Calculated results with some random noise added

{"formula": "monoclinic HfO2", "sg": "P21/c", "case": "substitutional zirconium on the hafnium sublattice beside strontium on the hafnium site", "xc": "approximate HSE06", "remark": "the host may rearrange around Sr_Hf–Zr_Hf(+2); the host may rearrange around Sr_Hf(+2)", "defect-pair binding energy for Sr_Hf(+2) + Zr_Hf(0) → Sr_Hf–Zr_Hf(+2) [eV]": -1.19}